A fitted model's guesses for possibly hypothetical materials:

compound	method	intergranular segregation free energy [eV]
Au(S) alloy at 900 K	ML-r²SCAN	-0.64
Al(Ca) alloy at 800 K	ML-r²SCAN	-1.06
Cu(Rh) alloy at 900 K	ML-r²SCAN	-0.13
Ga in Cu at 850 K	ML-r²SCAN	-0.22
Au(Ni) alloy at 750 K	ML-r²SCAN	-0.17
Ni(Mg) alloy at 550 K	ML-r²SCAN	-0.58
Ag(Na) alloy at 600 K	ML-r²SCAN	-0.25
Pt(I) alloy at 500 K	ML-r²SCAN	-1.06
Al(Mg) alloy at 550 K	ML-r²SCAN	-0.32
Sn in Rh at 900 K	ML-r²SCAN	-0.52
Se in Mo at 800 K	ML-r²SCAN	-1.43
Hf in hcp Co at 550 K	ML-r²SCAN	-0.68
Pt(Os) alloy at 450 K	ML-r²SCAN	0.00
O in Ni at 800 K	ML-r²SCAN	-1.28
Au(Se) alloy at 550 K	ML-r²SCAN	-0.48
Au(Pt) alloy at 750 K	ML-r²SCAN	-0.06
Ag(Fe) alloy at 800 K	ML-r²SCAN	-0.10
Al(Mn) alloy at 500 K	ML-r²SCAN	-0.10
Al(Rh) alloy at 650 K	ML-r²SCAN	-0.51
Pd(Ge) alloy at 750 K	ML-r²SCAN	-0.59
Ag(In) alloy at 600 K	ML-r²SCAN	-0.12
Cu(Tl) alloy at 500 K	ML-r²SCAN	-0.75
Ni(Mg) alloy at 750 K	ML-r²SCAN	-0.55
Ti(Sr) alloy at 400 K	ML-r²SCAN	-0.53
Ru in Ti at 800 K	ML-r²SCAN	-0.53
Rh(S) alloy at 900 K	ML-r²SCAN	-1.52
Au(B) alloy at 450 K	ML-r²SCAN	-0.28
Ti(Au) alloy at 550 K	ML-r²SCAN	-0.34
W(Sn) alloy at 650 K	ML-r²SCAN	-1.54
Ag(Ba) alloy at 500 K	ML-r²SCAN	-1.41
Ti(Ba) alloy at 900 K	ML-r²SCAN	-0.58
Ga in Al at 550 K	ML-r²SCAN	-0.23